All results below come from a machine-learned surrogate that estimates what the named method would give; none is a calculation or measurement. Some random noise has been added.

Within the ML-predicted r2SCAN+rVV10 approximation, the relaxed work of adhesion for the Ir(111)/B-ended TiB2(0001) (aluminium diboride structure) junction incorporating H at a coverage of 0.44 ML (remark: this method has passed no lab check, and failed one on pairs that react) takes the value about 2.43 J/m2.
The short answer is that the ML-predicted HSE06 pair binding energy for the O interstitial as a nearest neighbour of the Cl_O substitutional defect in wurtzite BeO (remark: all defects neutral) is 4.5 eV.
The ML-predicted r2SCAN+rVV10 data give the relaxed separation energy per unit area for the NiAl(110)/FeB-type ZrSi(111) interface after the addition of Cl at a coverage of 3/4 ML (remark: this method has passed no lab check, and failed one on pairs that react) as 1.39 J/m2.
Next is As on a host lattice site at the plane of contact between Al and Ge(001) (remark: an idealized interface), where ML-predicted r2SCAN puts the segregation energy (best interface site versus semiconductor bulk, negative values favour pile-up) at -1.45 eV.
As for the 1NN complex of the Mg_Si substitutional defect with the Ga-on-Si substitution in SiGe, ordered as zinc blende (the real alloy is random), the pair stabilization energy (energy saved by combining two neutral defects into a neutral complex) with ML-predicted HSE06 comes out at 0.4 eV.
For the relaxed work of adhesion of an interface holding H at a coverage of 0.44 ML between Pd(111) and Zr-ended aluminium diboride-type ZrB2(0001) (remark: this method has passed no lab check, and failed one on pairs that react), ML-predicted r2SCAN+rVV10 yields about 4.0 J/m2.
Going by ML-predicted r2SCAN, the relaxed interfacial work of separation for a layer of Fe(110) on a substrate of rutile-type ZnF2(110) with 1/4 ML of Cl sandwiched between them (remark: not checked against measurements) should be about 0.17 J/m2.
With exchange and correlation described by ML-predicted r2SCAN, the minimum segregation energy (interface minus semiconductor interior, at the most favourable site) for a substitutional Si atom at the Ge(111) face beneath a layer of Ag (remark: an idealized interface) is about -0.2 eV.
Going by ML-predicted HSE06, the defect binding energy (pair and separate parts all uncharged, positive means bound) for the nearest-neighbour pair of the Mn interstitial and a single P atom replacing Ge in germanium should be about 1.0 eV.
Within ML-predicted HSE06, the defect-pair binding energy (all species neutral, positive for attraction) for one B atom in an interstitial position paired with Ca on the C sublattice at nearest-neighbour distance in diamond comes to 6.71 eV.
Density functional theory with ML-predicted r2SCAN puts the work of separation (relaxed separated slabs minus the joined interface, per unit area, with the impurity on its preferred side) for Ta(110) on Sr-ended SrHfO3(101) (orthorhombic perovskite structure) with 1.2e15 atoms/cm² of S where the two meet (remark: not checked against measurements) at 0.6 J/m².
The predicted incremental binding energy (separate cluster and interstitial minus the combined complex, all neutral) for Co at an interstitial site added to a dopant-vacancy complex of composition Bi2V in germanium, using ML-predicted HSE06, is 1.7 eV.
At the ML-predicted HSE06 level, the vacancy-dopant cluster binding energy (amount by which the neutral cluster lies below all its isolated neutral parts) for the vacancy-dopant cluster N2BV in germanium is 3.6 eV.
Note that the ML-predicted HSE06 neutral-pair binding energy (positive when the pair is more stable than its separate neutral parts) for one B atom in place of a host Ge atom and Cu substituting for Si side by side in SiGe, ordered as zinc blende (the real alloy is random) is 0.40 eV.
